Surrogate-model predictions

crystal  functional  remark  work of separation W_sep [J m⁻²]
Pnma GdAlO3(001) on Fd-3m C(100)  ML-predicted r2SCAN+rVV10  -  2.55
MgH2 (110) [P4_2/mnm] on PbTe (110) [Fm-3m]  ML-predicted r2SCAN+rVV10  -  0.61
Ta2Ni (110) [I4/mcm] on CsAu (100) [Pm-3m]  ML-predicted r2SCAN+rVV10  this method failed a lab check: work of separation  1.86
P63/mmc Zr2N2S(0001) on I41/amd CaCrO4(100)  ML-predicted r2SCAN+rVV10  -  1.03
Hf2Ge (211) [I4/mcm] on WSi2 (101) [I4/mmm]  ML-predicted r2SCAN+rVV10  -  3.6
Cd2GeAs4 (100) [Pnma] on AgCu2PS4 (010) [Pmn2_1]  ML-predicted r2SCAN+rVV10  -  0.6
ScPd3 (111) [Pm-3m] on NbB2 (0001) [P6/mmm]  ML-predicted r2SCAN+rVV10  -  4.44
R-3m CuCrO2(1-102) on Fm-3m CaO(100)  ML-predicted r2SCAN+rVV10  -  0.85